Surrogate-model predictions:

[ML-r2SCAN meta-GGA] K2La2O(BO3)2 (P21/c): electronic part of the relative permittivity at the r²SCAN level = 3.2
[ML-r2SCAN meta-GGA] triclinic Cu3Pd21Pt7Rh(011) surface (P1): surface energy γ = 1.8 J/m2
[ML-r2SCAN+rVV10] amorphous Bi81Cu19 oxide (remark: a learned potential made the glass): ΔE_form = -1.2 eV/atom
[ML-r2SCAN meta-GGA] Ba3MgIr2O9 (P-3m1): rigidity modulus = 86 GPa
[ML-r2SCAN meta-GGA] orthorhombic SbN (antimony nitride) (Cmc21), (010) facet: VBM depth below vacuum = 4.7 eV
[ML-HSEsol] Ba4Al2Te2S5 (P4/mbm): optical dielectric constant = 5.2
[ML-r2SCAN meta-GGA] cubic Sr32MoSe31S2 (P-43n), at 300 K: lattice contribution to thermal conductivity in the isotopically pure limit = 3.0 W/(m K)
[ML-r2SCAN+rVV10] amorphous silicon calcium aluminum oxynitride (Ca/(Si+Ca+Al) = 0.19, Al/(Si+Ca+Al) = 0.1, N/(N+O) = 0.23) (remark: a learned potential made the glass): mass density = 2.7 g/cm³